Estimates, from a fitted model

Columns: ML-estimated melting point [K]; ML-estimated polycrystalline bulk modulus [GPa]; ML-estimated mean atomic volume [Å³ per atom]; ML-estimated characteristic Debye temperature [K]; ML-estimated coefficient of thermal expansion [10⁻⁶/K]
Cs2Sc2Ag2SnSe7 | 1201, 32, 28, 182, 18.5
Pm2S3 | 2032, 80, 23, 309, 12.3
AgO2 | 875, 79, 12.1, 308, 12.6
Mg2ErTaO6 | 2200, 160, 11.4, 496, 8.6
IrSi2 | 1769, 200, 15.0, 307, 7.8
Zn2Lu | 1334, 77, 19.1, 270, 15.4
CdHf2Te5 | 1420, 39, 31, 164, 10.8
HoTl3F6 | 862, 31, 19.6, 159, 24.2
KYSnTeS2 | 1226, 32, 29, 211, 17.5
YbAl3Cu (C2/m, no. 12) | 1263, 80, 18.3, 372, 14.9
NaAl | 771, 32, 23, 331, 32.8
PrIn2Ga2P5 | 1321, 73, 23, 322, 7.7
RbPbF3 | 893, 34, 21, 196, 20.2
Ce3SiAgTe7 (P6_3, no. 173) | 1422, 45, 31, 184, 12.6
Tl9Cr2As3Se12 | 705, 23, 28, 126, 21.5
Ba5Zr3Fe2F28 | 1043, 50, 14.6, 302, 14.8
Cs3FeCl6 | 772, 16, 33, 145, 30.1
BaGe2O5 | 1551, 90, 14.1, 394, 9.7
Sr9ZrV8O31 | 1557, 64, 14.8, 388, 9.0
CuIn2Se3Br | 1073, 31, 27, 181, 11.8
OF | 105, 4.5, 14.7, 160, 40.8
Zn3BI9 | 571, 13, 38, 116, 26.0
SrFeSiO4 | 1651, 100, 13.2, 469, 9.5
K17Si4 (F-43m, no. 216) | 625, 9, 48, 154, 45.7